Properties predicted by machine learning for real and hypothetical materials (not calculations):

Al(111)/1L-SnS by ML-r2SCAN+rVV10 with HSE06 band edges (remark: this method failed a lab check) => φ$_{Bn}$ 0.84 eV
PtTe/1L-ZrSe$_2$ by ML-r2SCAN+rVV10 with HSE06 band edges (remark: this method failed a lab check) => φ$_{Bn}$ 0.24 eV
monolayer WSSe (Se side down) on CoSi2(111) by ML-r2SCAN+rVV10 with HSE06 band edges (remark: this method failed a lab check) => φ$_{Bn}$ 1.68 eV
TiN(110)/1L-α-In$_2$Se$_3$ (octahedral In down) by ML-r2SCAN+rVV10 with HSE06 band edges (remark: this method failed a lab check) => φ$_{Bn}$ -0.15 eV
monolayer WSSe (Se side down) on Ti2CCl2 by ML-r2SCAN+rVV10 with HSE06 band edges (remark: this method failed a lab check) => φ$_{Bn}$ 1.45 eV
Pd(100)/1L-SnSe by ML-r2SCAN+rVV10 with HSE06 band edges (remark: this method failed a lab check) => φ$_{Bn}$ 0.62 eV
CoSi$_2$(111)/1L-Sb$_2$Te$_3$ by ML-r2SCAN+rVV10 with HSE06 band edges (remark: this method failed a lab check) => φ$_{Bn}$ -0.03 eV
Td-WTe$_2$/1L-ZrNCl by ML-r2SCAN+rVV10 with HSE06 band edges (remark: this method failed a lab check) => φ$_{Bn}$ 0.21 eV
ZrSiTe/1L-BiOBr by ML-r2SCAN+rVV10 with HSE06 band edges (remark: this method failed a lab check) => φ$_{Bn}$ 0.04 eV
Cu(110)/1L-WS$_2$ by ML-r2SCAN+rVV10 with HSE06 band edges (remark: this method failed a lab check) => φ$_{Bn}$ 0.56 eV
Td-WTe$_2$/1L-ZrS$_3$ by ML-r2SCAN+rVV10 with HSE06 band edges (remark: this method failed a lab check) => φ$_{Bn}$ 0.20 eV